monolayer GeS on TiN(100) by ML-r2SCAN+rVV10 with HSE06 band edges (remark: this method failed a lab check) => Schottky barrier height for electrons 0.29 eV
monolayer antimonene on HfN(100) by ML-r2SCAN+rVV10 with HSE06 band edges (remark: this method failed a lab check) => Schottky barrier height for electrons 0.64 eV
1L arsenene/Cu(100) interface by ML-r2SCAN+rVV10 with HSE06 band edges (remark: this method failed a lab check) => Schottky barrier height for electrons 0.70 eV
monolayer ZrSe2 on Au(110) by ML-r2SCAN+rVV10 with HSE06 band edges (remark: this method failed a lab check) => Schottky barrier height for electrons 0.26 eV
1L GeSe/Ru(0001) interface by ML-r2SCAN+rVV10 with HSE06 band edges (remark: this method failed a lab check) => Schottky barrier height for electrons 0.81 eV
monolayer GaS on Zr(0001) by ML-r2SCAN+rVV10 with HSE06 band edges (remark: this method failed a lab check) => Schottky barrier height for electrons 1.69 eV
1L antimonene/Mg(0001) interface by ML-r2SCAN+rVV10 with HSE06 band edges (remark: this method failed a lab check) => Schottky barrier height for electrons 0.67 eV
monolayer ZrSe2 on Sb(01-12) by ML-r2SCAN+rVV10 with HSE06 band edges (remark: this method failed a lab check) => Schottky barrier height for electrons 0.23 eV